compound  functional  result
Mg₃NF₃(100) [Pm3̄m] on Ga₂Se₃(010) [Cc]  ML-r2SCAN+rVV10 with HSE06 band edges  VBO (Mg₃NF₃ relative to Ga₂Se₃) -1.63 eV
CaAgAs(101̄0) [P6̄2m] on MoSe₂(0001) [P6₃/mmc]  ML-r2SCAN+rVV10 with HSE06 band edges  VBO (CaAgAs relative to MoSe₂) 1.32 eV
R-3m Sr2NI(0001) on F-43m GaAs(110)  ML-r2SCAN+rVV10 with HSE06 band edges  VBO (Sr₂NI relative to GaAs) -1.11 eV
CdS(101̄0) [P6₃mc] on BaMg₂Bi₂(0001) [P3̄m1]  ML-r2SCAN+rVV10 with HSE06 band edges  VBO (CdS relative to BaMg₂Bi₂) -1.96 eV
Cs₂SnCl₆(100) [Fm3̄m] on Sr₃P₂O₈(0001) [R3̄m]  ML-r2SCAN+rVV10 with HSE06 band edges  VBO (Cs₂SnCl₆ relative to Sr₃P₂O₈) -1.19 eV
F-43m InP(110) on I4/mmm Ba3In2O6(001)  ML-r2SCAN+rVV10 with HSE06 band edges  VBO (InP relative to Ba₃In₂O₆) 1.26 eV
P63mc AlN(0001)A on R-3 In6WO12(12-3-1), fit 2  ML-r2SCAN+rVV10 with HSE06 band edges  VBO (AlN relative to In₆WO₁₂) 1.05 eV
CuInS₂(101) [I4̄2d] on AlInAs₂(100) [P4̄m2] [zincblende (110)]  ML-r2SCAN+rVV10 with HSE06 band edges  VBO (CuInS₂ relative to AlInAs₂) -0.18 eV
Li₂S(111) [Fm3̄m] on RuAl₂(111) [Fddd]  ML-r2SCAN+rVV10 with HSE06 band edges  VBO (Li₂S relative to RuAl₂) -3.28 eV
AlN(101̄0) [P6₃mc] on CuInSe₂(103) [I4̄2d]  ML-r2SCAN+rVV10 with HSE06 band edges  VBO (AlN relative to CuInSe₂) -1.91 eV
InSb(110) [F4̄3m] on CdSe(110) [F4̄3m]  ML-r2SCAN+rVV10 with HSE06 band edges  VBO (InSb relative to CdSe) 1.31 eV
P-4m2 CdZnTe2(100) [zincblende (110)] on P-3m1 HfSe2(0001)  ML-r2SCAN+rVV10 with HSE06 band edges  VBO (CdZnTe₂ relative to HfSe₂) 0.46 eV
SrHfO₃(001) [Pnma] on KLaTe₂(101̄4) [R3̄m]  ML-r2SCAN+rVV10 with HSE06 band edges  VBO (SrHfO₃ relative to KLaTe₂) -2.76 eV
C2/c SrAl4O7(001) on P-4m2 AlInP2(100) [zincblende (110)]  ML-r2SCAN+rVV10 with HSE06 band edges  VBO (SrAl₄O₇ relative to AlInP₂) -2.42 eV
BaSrTi₂O₆(110) [I4mm] [perovskite (100)] on MgSe(110) [F4̄3m]  ML-r2SCAN+rVV10 with HSE06 band edges  VBO (BaSrTi₂O₆ relative to MgSe) -1.87 eV
CdSe(110) [F4̄3m] on K₂Te(110) [Fm3̄m]  ML-r2SCAN+rVV10 with HSE06 band edges  VBO (CdSe relative to K₂Te) 0.07 eV